These calculated values have been blurred a little, so none is exact.

For a cadmium–nitrogen defect pair (Cd$_\text{Ga}$–N$_\text{P}$) in GaP, the pair binding energy (positive = bound) for p-type limit, E$_{F}$ = E$_{v}$ at the approximate HSE06 level of theory is 0.06 eV.
The short answer is that the approximate PBE0 (+4/+3) defect level above the top of the valence band for carbon on the lanthanum site in hexagonal La$_{2}$O$_{3}$ (remark: C_La can rearrange into a lower defect; the host may rearrange around C_La(+3)) is about 0.59 eV.
The approximate r2SCAN number for the (0/−2) defect level above the top of the valence band of a zirconium–hydrogen defect pair (Zr$_\text{La}$–H$_\text{i}$) in hexagonal La$_{2}$O$_{3}$ (P$\bar{3}$m1, no. 164) is about 3.8 eV.
Applied to monolayer PbI2 on Td-WTe2 (remark: this method failed a lab check: a barrier's change between two contacts, against spectra), approximate r2SCAN+rVV10 with HSE06 band edges gives the p-type Schottky barrier height as about 1.62 eV.
As for C migration by the vacancy mechanism in SnO2 (P42/mnm, rutile, on O's site, paired with a vacancy of O, charge 0, unpaired electrons: 2) (remark: At the lowest form or the saddle a carrier is only weakly bound, and spreads over much of the supercell), the migration barrier E$_{m}$ in the [0 0 1] direction with approximate r2SCAN comes out at about 2.48 eV.
Question: For oxygen-vacancy-assisted migration of oxygen-site fluorine in monoclinic HfO$_{2}$ (1+ charge state), what is the migration energy in the (1 0 0) plane in approximate r2SCAN? Answer: about 2.8 eV.
Approximate HSE06+SOC | GaAs0.3125Sb0.6875/In0.375Al0.625As on InP(001) | electron barrier from the first layer into the second layer | 0.01 eV
